A fitted model's guesses for materials that may not exist (not calculations):

Task: estimate the ML-r2SCAN+rVV10 with HSE06 band edges result for trigonal La₂O₃(0001)/trigonal SiO₂(101̄1), fit 3.
Answer: valence band offset ΔEv (positive if lower in SiO₂) 1.80 eV

Q: What does ML-r2SCAN+rVV10 with HSE06 band edges give for I4mm Pb2ZrTiO6(110) [perovskite (100)] on R-3 CaGeO3(01-12)?
A: The valence band offset ΔEv (positive if lower in CaGeO₃) is 1.41 eV.

Q: What does ML-r2SCAN+rVV10 with HSE06 band edges give for R-3m RbSmO2(0001) on P-3m1 Ge2As2O5(0001) (remark: 4f levels left out)?
A: The valence band offset ΔEv (positive if lower in Ge₂As₂O₅) is 1.68 eV.

Q: What does ML-r2SCAN+rVV10 with HSE06 band edges give for tetragonal SmSF(001)/rhombohedral KYS₂(101̄4) (remark: 4f levels left out)?
A: The valence band offset ΔEv (positive if lower in KYS₂) is -0.39 eV.

Task: estimate the ML-r2SCAN+rVV10 with HSE06 band edges result for I-42d CdSnP2(100) on P-3m1 La2O3(0001).
Answer: valence band offset ΔEv (positive if lower in La₂O₃) 2.10 eV

Task: estimate the ML-r2SCAN+rVV10 with HSE06 band edges result for rhombohedral CrCl₃(0001)/hexagonal BN(0001).
Answer: valence band offset ΔEv (positive if lower in BN) -1.69 eV

Q: What does ML-r2SCAN+rVV10 with HSE06 band edges give for tetragonal CuGaTe₂(110)/monoclinic As₂Te₃(001)?
A: The valence band offset ΔEv (positive if lower in As₂Te₃) is 0.18 eV.

Q: What does ML-r2SCAN+rVV10 with HSE06 band edges give for cubic CaF₂(110)/tetragonal CuInSe₂(101)?
A: The valence band offset ΔEv (positive if lower in CuInSe₂) is -4.63 eV.

Task: estimate the ML-r2SCAN+rVV10 with HSE06 band edges result for tetragonal Ba₂TiSi₂O₈(100)/cubic ZnSe(110).
Answer: valence band offset ΔEv (positive if lower in ZnSe) -3.20 eV

Q: What does ML-r2SCAN+rVV10 with HSE06 band edges give for tetragonal Bi₂OS₂(001)/orthorhombic Cu₂HgSiS₄(010)?
A: The valence band offset ΔEv (positive if lower in Cu₂HgSiS₄) is 0.09 eV.

Q: What does ML-r2SCAN+rVV10 with HSE06 band edges give for tetragonal CuAlS₂(110)/monoclinic HfZrO₄(001) [ferroelectric hafnia (100)], fit 2?
A: The valence band offset ΔEv (positive if lower in HfZrO₄) is 2.94 eV.

Q: What does ML-r2SCAN+rVV10 with HSE06 band edges give for cubic KCl(100)/orthorhombic CdP₂(100)?
A: The valence band offset ΔEv (positive if lower in CdP₂) is -3.34 eV.